Surrogate-model predictions

ML-r²SCAN+rVV10 gives the Cc Cu2SiSe3(010)/R-3m RbTmS2(0001) interface a work per unit area to separate the interface into two free surfaces of 0.27 J/m2.
ML-r²SCAN+rVV10 predicts that the Pm-3n Nb3Au(110)/Pbcn BiVO4(010) interface (remark: this method failed a lab check: work of separation) has a work per unit area to separate the interface into two free surfaces of 2.72 J/m2.
ML-r²SCAN+rVV10 predicts that I41/amd Sn(110) on Fm-3m Ac(111) has a work per unit area to separate the interface into two free surfaces of 2.05 J/m2.
ML-r²SCAN+rVV10 predicts that the P6/mmm NbAu2(11-20)/Fm-3m Rh(111) interface has a work per unit area to separate the interface into two free surfaces of 4.44 J/m2.